Machine-learning estimates, not calculations

crystal & symmetry & case & functional & remark & result \\
\hline
monoclinic HfO2 & P21/c & Re on Hf's site next to Ta on Hf's site & surrogate HSE06 & - & binding energy E_b (neutral pair from neutral constituents, positive if bound) 0.22 eV \\
carbon & Fd-3m, #227 & O-N pair (O_C–N_i) & ML-predicted HSE06 & - & binding energy E_b (neutral pair from neutral constituents, positive if bound) 4.41 eV \\
zincblende zinc telluride & F-43m, #216 & vacancy-mediated Sn diffusion on the Zn sublattice, charge state 0 & ML-predicted HSE06 & - & migration barrier 1.59 eV \\
beta-silicon nitride & P63/m, #176 & S-Ta pair (S_N–Ta_Si) & ML-HSE06 & shallow levels aren't counted & trap level E_t − E_v (1-/2-) 4.74 eV \\